Estimates, from a fitted model

# ML-estimated band gap [eV]; ML-estimated energy of formation [eV/atom]
Li₃Fe₄W₆CO₂₇ = 2.41 -2.07
Cs3As0.3In1.7Cl9 = 3.82 -1.76
LiMgB₀.₀₂Ga₀.₉₈H₆ = 3.95 -0.11
SmMnPS = 0.81 -1.50
CsI₀.₀₅Cl₀.₉₅ = 7.72 -2.29
Ca₀.₂₄Mg₂.₇₆Sb₂ = 0.90 -0.56
Li₃Ca₆Sc₆Al₅O₂₄ = 5.89 -3.47
TaYCuS₃ [No. 62] = 1.00 -1.43
YZn₀.₂₅Mg₀.₇₅AsO = 1.99 -2.24
N₀.₇₈Ge₀.₂₂ [No. 82] = 4.24 0.42
H₁₂O₀.₀₅C₄.₉₅NCl₃ = 5.77 -0.26
GdCoSeO = 1.10 -2.02
Ba₄Ge₃O₉Br₂ = 4.58 -2.59
Ho₆Be₃Nb₂B₆O₂₆ = 4.29 -3.25
LiIn₀.₇Sc₀.₃Se₂ = 2.32 -1.19
CaTaNS₂ = 1.44 -1.57
Cs₂ZnSi₃Te₈ = 1.71 -0.55
Os₀.₅₃Ru₀.₄₇O₂ = 0.38 -1.06
Nd4GaBiS9 = 2.03 -1.77
Ge0.06Te0.04Pb0.96Se0.94 = 0.25 -0.47
Lu₂ZrS₅ = 1.53 -2.09
Sc0.8Y1.2S3 = 2.14 -2.31
Ga₀.₀₉In₀.₉₁P₃O₉ = 5.78 -2.36
Ba2Zn0.9Cu0.1TeO6 = 3.08 -2.31